Values estimated by a neural network for real and hypothetical materials (not first-principles results).

BiSbSe$_{4}$ (Cm), selenium-site bromine (BrSe); ML-DD-RSH-CAM (remark: further charges may be stable); charge-state transition level (+/0) referenced to the VBM 1.01 eV
cadmium metavanadate (CdV$_{2}$O$_{6}$) (C2/m), cadmium self-interstitial (Cd$_\text{i}$); ML-hybrid DFT (HSE06) (remark: further charges may be stable); charge-state transition level (+/0) referenced to the VBM 2.75 eV
Sb2S2O3 (Cc), O vacancy; ML-r²SCAN with HSE06 band edges (remark: further charges may be stable); charge-state transition level (+/0) referenced to the VBM 1.16 eV
BaAsS3 (P21/c), N on S's site; ML-hybrid DFT (HSE06) (remark: further charges may be stable); charge-state transition level (+/0) referenced to the VBM 1.13 eV
AgInSeS (Cc), hydrogen interstitial defect (H$_\text{i}$); ML-r²SCAN+rVV10 with HSE06 band edges (remark: further charges may be stable); charge-state transition level (+/0) referenced to the VBM 1.20 eV
Cu2CdSnTeSe3 (Cm), Hf on Cd's site; ML-r²SCAN+rVV10 with HSE06 band edges (remark: further charges may be stable); charge-state transition level (+/0) referenced to the VBM 0.56 eV
C$_{12}$H$_{12}$Br$_{2}$CoF$_{2}$O$_{2}$ (P-1), carbon vacancy (VC); ML-hybrid DFT (HSE06) (remark: further charges may be stable); charge-state transition level (+/0) referenced to the VBM 0.05 eV
tungsten dinitride (WN$_{2}$) (Fd-3m), nitrogen-site carbon (CN); ML-r²SCAN with HSE06 band edges (remark: further charges may be stable); charge-state transition level (+/0) referenced to the VBM 0.48 eV
Sr$_{4}$RhTaO$_{8}$ (Cmmm), oxygen-site fluorine (FO); ML-DD-RSH-CAM (remark: further charges may be stable); charge-state transition level (+/0) referenced to the VBM 3.18 eV
silicon diphosphide (SiP$_{2}$) (Pbam), phosphorus-site zinc (ZnP); ML-r²SCAN+rVV10 with HSE06 band edges (remark: further charges may be stable); charge-state transition level (+/0) referenced to the VBM 0.60 eV
NdOCl (P4/nmm), Ni on Nd's site; ML-hybrid DFT (HSE06) (remark: further charges may be stable; 4f levels left out); charge-state transition level (+/0) referenced to the VBM 0.75 eV
indium monoxide (InO) (I4/mmm), oxygen-site chlorine (ClO); ML-r²SCAN with HSE06 band edges (remark: further charges may be stable); charge-state transition level (+/0) referenced to the VBM 1.58 eV
Li$_{2}$BaGaAlO$_{2}$N$_{2}$ (P2/m), oxygen vacancy (VO); ML-r²SCAN with HSE06 band edges (remark: further charges may be stable); charge-state transition level (+/0) referenced to the VBM 1.94 eV
Mg$_{2}$TaN$_{3}$ (C2/m), nitrogen-site selenium (SeN); ML-hybrid DFT (HSE06) (remark: further charges may be stable); charge-state transition level (+/0) referenced to the VBM 2.14 eV
SrSi$_{2}$O$_{2}$N$_{2}$ (Pbcn), oxygen vacancy (VO); ML-DD-RSH-CAM (remark: further charges may be stable); charge-state transition level (+/0) referenced to the VBM 3.29 eV
BaSr$_{2}$Ge$_{6}$Sb$_{6}$ (C2/c), antimony vacancy (VSb); ML-DD-RSH-CAM (remark: further charges may be stable); charge-state transition level (+/0) referenced to the VBM 0.16 eV
rhombohedral RbLi₆IrO₆ (R3̄m), H_O center; ML-hybrid DFT (HSE06) (remark: further charges may be stable); charge-state transition level (+/0) referenced to the VBM 0.96 eV
ordered Cd$_{0.75}$Zn$_{0.25}$S (P-43m), zinc-site zirconium (ZrZn); ML-r²SCAN with HSE06 band edges (remark: further charges may be stable); charge-state transition level (+/0) referenced to the VBM 2.27 eV
Al$_{2}$Hf$_{2}$O$_{7}$ (C2/c), hafnium-site niobium (NbHf); ML-hybrid DFT (HSE06) (remark: further charges may be stable); charge-state transition level (+/0) referenced to the VBM 4.00 eV
Fe$_{4}$SnSe$_{7}$ (Pc), selenium on the iron site (SeFe); ML-hybrid DFT (HSE06) (remark: further charges may be stable); charge-state transition level (+/0) referenced to the VBM 0.53 eV
FrNdS2 (R-3m), S vacancy; ML-DD-RSH-CAM (remark: further charges may be stable; 4f levels left out); charge-state transition level (+/0) referenced to the VBM 3.38 eV
tantalum(V) nitride (Ta$_{3}$N$_{5}$) (Cmcm), lithium interstitial defect (Li$_\text{i}$); ML-hybrid DFT (HSE06) (remark: further charges may be stable); charge-state transition level (+/0) referenced to the VBM 2.28 eV
ordered Hg$_{0.5}$Cd$_{0.5}$S (Pmn2$_{1}$), sulfur-site bromine (BrS); ML-r²SCAN+rVV10 with HSE06 band edges (remark: further charges may be stable); charge-state transition level (+/0) referenced to the VBM 1.20 eV
BaMg$_{2}$N$_{2}$ (P-3m1), nitrogen vacancy (VN); ML-DD-RSH-CAM (remark: further charges may be stable); charge-state transition level (+/0) referenced to the VBM 2.53 eV